A fitted model's guesses for possibly hypothetical materials (not simulated directly):

We ran ML-r2SCAN+rVV10 on a (010)-oriented surface of NaErBr4 in No. 13 (from the bulk band edges) (remark: 4f levels left out) and found that its VBM depth below vacuum is 7.37 eV.
We ran ML-HSE06 on a (10-1)-oriented surface of Rb2BaNpS4 in No. 10 (from the bulk band edges) and found that its VBM depth below vacuum is 4.65 eV.